These calculated values have been blurred a little, so none is exact

| crystal | symmetry | system | theory | remark | result |
|---|---|---|---|---|---|
| Y2O3 | Ia-3 | interstitial As atoms with charge -1, bixbyite | approximate r2SCAN | - | kinetic barrier to long-range diffusion (in all three dimensions) 1.39 eV |
| SiGe, ordered as zinc blende (the real alloy is random) | - | first-neighbour pair formed by substitutional Sn on the Ge site and a single B atom replacing Si | approximate HSE06 | B_Si–Sn_Ge(-1) can rearrange into a lower defect; B_Si(-1) can rearrange into a lower defect; Sn_Ge(0) can rearrange into a lower defect | binding energy (positive if they attract) (B_Si(-1) + Sn_Ge(0) → B_Si–Sn_Ge(-1)) 0.47 eV |
| wurtzite AlN | - | substitutional Si on the Al site as a nearest neighbour of O at a site normally held by N | approximate HSE06 | at or just beyond a band edge in HSE06 | -1/-2 level relative to the VBM 5.57 eV |
| Si-I | - | Al_Si-Fe_i complex | approximate HSE06 | - | binding energy (positive if they attract) (Al_Si(-1) + Fe_i(+1) → Al_Si–Fe_i(0)) 0.36 eV |
| baddeleyite-type HfO2 | - | W-on-Hf substitution with Si on the Hf sublattice as its nearest neighbour | approximate HSE06 | - | transition level above valence band (0/-1) 5.73 eV |
| alpha-quartz SiO2 | - | substitutional boron on the silicon sublattice next to a F_i interstitial | approximate HSE06 | B_Si–F_i(0) can rearrange into a lower defect; B_Si–F_i can rearrange into a lower defect; F_i can rearrange into a lower defect | binding energy with pair and constituents neutral 3.1 eV |
| HfZrO4 | Pc | 1NN complex of a vacancy left by a missing Hf atom with the O monovacancy, an ordered alloy | approximate HSE06 | the host may rearrange around v_Hf–v_O(+2); a lower state of v_Hf–v_O(+2) may be missing; v_Hf(0) can rearrange into a lower defect; the host may rearrange around v_Hf(0); v_Hf can rearrange into a lower defect | binding energy with the Fermi level at the host's own trapped hole's level 1.79 eV |
| beta-Ga2O3 | - | substitutional Zn on the Ga site paired with substitutional Sn on the Ga site at nearest-neighbour distance | approximate HSE06 | - | fixed-charge binding energy (q = 0) 0.16 eV |
| m-ZrO2 | - | one F atom in place of a host O atom and a single Hf atom replacing Zr side by side | approximate HSE06 | - | binding energy (positive if they attract) (Fermi level at the conduction band's bottom) -0.06 eV |
| rutile GeO2 | - | H at an interstitial site in the first coordination shell of a vacancy on the Ge sublattice | approximate HSE06 | the host may rearrange around v_Ge–H_i(0); v_Ge–H_i can rearrange into a lower defect | E_C − ε(0/-2) 1.91 eV |
| α-Al2O3 | R-3c | C_O-Cu_i pair | approximate HSE06 | a level of C_O–Cu_i may be missing | energy of the 0/-1 transition above the valence band top 5.26 eV |
| 4H-SiC | - | N on C's site next to a vacancy of C | approximate HSE06 | - | reaction energy gain for N_C(+1) + v_C(-2) → N_C–v_C(-1) 1.74 eV |
| wurtzite GaN | - | complex of the F interstitial and one S atom in place of a host N atom at nearest-neighbour separation | approximate HSE06 | F_i can rearrange into a lower defect | Fermi-level-dependent binding energy at the conduction band's bottom 0.44 eV |